- BiCaCl6 (Fm-3m, no. 225): ML-HSE06 predicted band gap 0.00 eV
- K5GeAs3 (Pnma): ML-HSE06 predicted band gap 1.33 eV
- LiCuPS3 (P42/mnm, no. 136): ML-HSE06 predicted band gap 2.87 eV
- Mo2Pt7W2N17 (P-1, no. 2): ML-HSE06 predicted band gap 0.00 eV
- Mn4TePdO12 (P1, no. 1): ML-HSE06 predicted band gap 1.93 eV
- CsKSnO3 (C2/c): ML-HSE06 predicted band gap 3.89 eV
- Ba3Si2O5Br4 (P4212, no. 90): ML-HSE06 predicted band gap 5.83 eV
- MgRu2Se5 (Cmc21, no. 36): ML-HSE06 predicted band gap 1.01 eV
- Sr2WO4S (Pna21, no. 33): an ML model of an optimally tuned hybrid with spin-orbit coupling predicted band gap 4.07 eV
- Rb2ZnGeS4 (Fddd, no. 70): ML-HSE06 predicted band gap 3.81 eV
- NaZnSbSe4 (I-4): ML-HSE06 predicted band gap 2.25 eV
- Cd4Be3Si3O12S (P-43n, no. 218): ML-HSE06 predicted band gap 4.64 eV
- Rb2AgSb (Cmcm, no. 63): ML-HSE06 predicted band gap 1.76 eV
- AgHg2InSe4 (I-4, no. 82): ML-HSE06 predicted band gap 0.30 eV
- MgHf(BO3)2 (P21): ML-evGW0 predicted band gap 8.65 eV
- Sn2Rh2Ge (Fdd2): ML-HSE06 predicted band gap 0.00 eV